Surrogate-model predictions

crystal; functional; remark; work of separation [J/m²]
Pnma SrIn2O4(001) on Fm-3m Rb2O(100); ML-estimated r2SCAN+rVV10; -; 0.8
Cd(0001) on ThO2(111) (fluorite structure); ML-estimated r2SCAN+rVV10; this method failed a lab check: a work of adhesion's change between two substrates; 0.48
ZrO2(100) [P4_2/nmc] with a Ti2AlN(0001) [P6_3/mmc] overlayer; ML-estimated r2SCAN+rVV10; this method failed a lab check: work of separation; 2.57
MoO2(100) [P4_2/mnm] with a TiTe2(0001) [P-3m1] overlayer; ML-estimated r2SCAN+rVV10; -; 0.34
CaCrO4(100) [I4_1/amd] with a FePt(100) [P4/mmm] overlayer; ML-estimated r2SCAN+rVV10; this method failed a lab check: work of separation; 1.85
RuAl(110)/AlN(11−20) interface; ML-estimated r2SCAN+rVV10; this method failed its lab check; 2.4
BiInO3(100) [Pna2_1] with a SrHfO3(010) [Pnma] overlayer; ML-estimated r2SCAN+rVV10; -; 1.29
Fd-3m Mg2GeO4(110) on Pna21 BiInO3(100); ML-estimated r2SCAN+rVV10; -; 2.85
K3Sb(0001) [P6_3/mmc] with a Mo(111) [Im-3m] overlayer; ML-estimated r2SCAN+rVV10; this method failed a lab check: work of separation; 1
FeRh(110) [Pm-3m] with a HfB2(10-11) [P6/mmm] overlayer; ML-estimated r2SCAN+rVV10; -; 4.59
Rb2Se(110) [Fm-3m] with a Rb2S(110) [Fm-3m] overlayer; ML-estimated r2SCAN+rVV10; -; 0.61
Hf2Si(211) [I4/mcm] with a Co2MnGa(111) [Fm-3m] overlayer; ML-estimated r2SCAN+rVV10; -; 4.5
BiNbO4(110) [Pnna] with a Co(0001) [P6_3/mmc] overlayer; ML-estimated r2SCAN+rVV10; this method failed a lab check: work of separation; 1.72
Sc2C(01-11) [P-3m1] with a TiGe2(111) [Fddd] overlayer; ML-estimated r2SCAN+rVV10; -; 2.61
Ru2Si(010) [Pnma] with a MoO2(100) [P4_2/mnm] overlayer; ML-estimated r2SCAN+rVV10; -; 2.04
V3Sn(111) [Pm-3n] with a LaPb3(111) [Pm-3m] overlayer; ML-estimated r2SCAN+rVV10; -; 2.39
MgGeO3(110) [C2/c] with a Cu(100) [Fm-3m] overlayer; ML-estimated r2SCAN+rVV10; this method failed a lab check: work of separation; 0.82
Ar(100) [Fm-3m] with a Te(10-10) [P3_121] overlayer; ML-estimated r2SCAN+rVV10; -; 0.14
GaSb(110) [F-43m] with a TaB2(10-11) [P6/mmm] overlayer; ML-estimated r2SCAN+rVV10; this method failed a lab check: work of separation; 1.22
Cu(111) [Fm-3m] with a NbGa3(112) [I4/mmm] overlayer; ML-estimated r2SCAN+rVV10; -; 2.96
Fd-3m PrPt2(100) on P4/mmm TiAl(001); ML-estimated r2SCAN+rVV10; -; 4.28
TbHg(110) [Pm-3m] with a Mo3Te4(10-11) [R-3] overlayer; ML-estimated r2SCAN+rVV10; -; 1.68
NbSe2(0001) [P6_3/mmc] with a Nb5N6(0001) [P6_3/mcm] overlayer; ML-estimated r2SCAN+rVV10; -; 2.16
Cu3PSe4(010) [Pmn2_1] with an Y3TaO7(110) [C222_1] overlayer; ML-estimated r2SCAN+rVV10; -; 0.81
Sc(0001)/β-gallia-structured Al2O3(100) interface; ML-estimated r2SCAN+rVV10; this method failed a lab check: a work of adhesion's change between two substrates; 1.42
Cu3Al(021) [Pmmn] with a CoSn(10-10) [P6/mmm] overlayer; ML-estimated r2SCAN+rVV10; -; 3.27
AgYTe2(100) [P-42_1m] with a SiO2(001) [I-42d] overlayer; ML-estimated r2SCAN+rVV10; -; 1.35
CrB(021) [Cmcm] with a NiAl(110) [Pm-3m] overlayer; ML-estimated r2SCAN+rVV10; -; 4.39
Ba3P4(010) [Fdd2] with a Gd2BiO2(001) [I4/mmm] overlayer; ML-estimated r2SCAN+rVV10; this method failed a lab check: work of separation; 1.57
Sr2Ta2O7(010) [Cmcm] with a Si(100) [Fd-3m] overlayer; ML-estimated r2SCAN+rVV10; -; 0.92
Im-3m K(110) on R-3m Bi2Te2S(0001); ML-estimated r2SCAN+rVV10; this method failed a lab check: work of separation; 0.89
CdSnAs2(110) [I-42d] with a Co(0001) [P6_3/mmc] overlayer; ML-estimated r2SCAN+rVV10; this method failed a lab check: work of separation; 2.05